Estimates from a network trained on simulations for real and hypothetical materials:

According to ML-r2SCAN+rVV10, ordered K<sub>1.5</sub>Rb<sub>0.5</sub>PuSe<sub>3</sub> [C2/m] has an electron effective mass of 13.8 m_e.

According to ML-DFT (r2SCAN), the Pb<sub>3</sub>Co/a-SiO<sub>2</sub> interface (remark: a learned potential made the glass) has a unrelaxed work of separation of 0.04 J/m².

At the ML model of a learned potential level, amorphous Sc52Si48 oxynitride with 21% N shows a density of 3.21 g/cm³.

According to ML-DD-RSH-CAM, substitutional Cl on the S site in NiAl<sub>2</sub>S<sub>4</sub> [P4<sub>1</sub>22] (remark: further charges may be stable) has a transition level above valence band (+1/0) of 2.56 eV.

At the ML-r2SCAN+rVV10 with HSE06 band edges level, lead sulfide (111) with an iridium(110) overlayer (remark: this method failed a lab check) shows an electron barrier of -0.16 eV.

According to ML-r2SCAN+rVV10 with HSE06 band edges, Fm-3m MgS(100) on F-43m YNiBi(110) has a valence offset (film less substrate) of -2.85 eV.

At the ML-r2SCAN+rVV10 with HSE06 band edges level, F-43m AlAs(100) on R-3m Al4C3(0001) shows a valence offset (film less substrate) of 0.49 eV.

At the ML-r2SCAN+rVV10 level, BL TaTe<sub>4</sub>Cl (remark: this method failed a lab check) shows a work of separation of 0.308 J/m².

According to ML-DFT (r2SCAN), a (10-10) slab of Cu<sub>3</sub>Se<sub>2</sub>S [P6<sub>3</sub>/mmc] has a surface energy of 0.35 J/m2.

According to ML-DFT (r2SCAN), U2Cu21Si6 [Fm-3m] has an estimated band gap of 0.00 eV.

According to ML-r2SCAN+rVV10, a neutral S vacancy in LaCu3S3 [P-31m] (S-rich) has a formation energy of 3.54 eV.

According to ML-DFT (r2SCAN), LaPd<sub>2</sub>SbP [P4/nmm] has a bulk modulus of 113 GPa.

At the ML-r2SCAN+rVV10 level, non-crystalline Ga<sub>38</sub>Te<sub>23</sub>Se<sub>39</sub> (at.%) (remark: a learned potential made the glass) shows a density of 4.98 g/cm³.

According to an ML model of a dielectric-dependent hybrid with spin–orbit coupling, the interface of lanthanum scandate with LaAl<sub>x</sub>In<sub>1−x</sub>O<sub>3</sub> (x = 0.5), strained to AgNbO<sub>3</sub> (001) (remark: this method failed a lab check) has an electron barrier from the first layer into the second of 0.07 eV.

According to ML-DFT (r2SCAN), non-crystalline (SiO<sub>2</sub>)<sub>0.667</sub>(Al<sub>2</sub>O<sub>3</sub>)<sub>0.273</sub>(La<sub>2</sub>O<sub>3</sub>)<sub>0.06</sub> (remark: a learned potential made the glass) has a formation energy of -3.07 eV/atom.

At the ML-hybrid DFT (HSE06) level, Gd<sub>2</sub>Y<sub>2</sub>HO<sub>4</sub>SF [I-4m2] shows an estimated band gap of 3.85 eV.

According to ML-HSE06 on a learned potential's paths, interstitial Na (Na<sub>i</sub>) diffusion in Na<sub>2</sub>Al<sub>2</sub>B<sub>2</sub>TeO<sub>10</sub> [P2<sub>1</sub>/c] (ion charge: 1, path: the easiest) has a migration barrier of 0.37 eV.

At the ML-DFT (r2SCAN) level, a (101) slab of Ag<sub>2</sub>AuGe [Pmm2] shows a surface energy of 0.69 J/m2.

According to ML-r2SCAN+rVV10, a calcium selenide (100)/Nb<sub>3</sub>Pt(100) stack (remark: this method failed a lab check) has a work of separation of 1.54 J/m².

At the ML-r2SCAN+rVV10 level, non-crystalline (SiO<sub>2</sub>)<sub>0.671</sub>(B<sub>2</sub>O<sub>3</sub>)<sub>0.198</sub>(ZnO)<sub>0.132</sub> (remark: a learned potential made the glass) shows a formation energy of -2.71 eV/atom.

According to ML-r2SCAN+rVV10, the magnesium(10-10)/single-layer molybdenum diselenide junction has a unrelaxed work of separation of 0.55 J/m².

At the ML-DFT (r2SCAN) level, a (001) slab of Mn<sub>4</sub>Nb<sub>6</sub>Mo<sub>6</sub>Ga<sub>2</sub>N<sub>9</sub> [C2/m] shows an adsorption energy of OH by r2SCAN of -0.80 eV.

At the ML-DFT (r2SCAN) level, Sr7Ge6 [Pnma] shows a plasma frequency of 1.22 eV.

At the ML-DFT (r2SCAN) level, SrBaCuAs2 [Cmc21] shows a plasma frequency of 2.06 eV.

According to ML-DFT (r2SCAN), ScMoFe [Imma] has a plasma frequency of 3.39 eV.

At the ML-hybrid DFT (HSE06) level, SnNiGeS<sub>4</sub> [Imma] shows an estimated band gap of 0.00 eV.

According to ML-r2SCAN+U, a (001) slab of Li<sub>3</sub>Fe<sub>5</sub>O<sub>8</sub> [P-1] has a surface energy of 0.82 J/m2.

At the ML-DFT (PBEsol) level, SrGd<sub>4</sub>Ti<sub>4</sub>O<sub>15</sub> [P4<sub>1</sub>2<sub>1</sub>2] shows an electronic permittivity of 5.92.

At the ML-DFT (r2SCAN) level, Y<sub>5</sub>Zn<sub>2</sub>In [I4/mcm] shows a resistivity at 300 K of 128 μΩ cm.

According to ML-DFT (r2SCAN), Ho2SiO4Se [Pbcm] has a static dielectric constant of 17.7.

According to ML-hybrid DFT (HSE06), CaNiPt<sub>3</sub>B [Cmmm] has an estimated band gap of 0.00 eV.

According to ML-DFT (r2SCAN), Ba4IrS6 [R-3c] has a mean linear thermal expansion at 300 K of 14.6 ppm/K.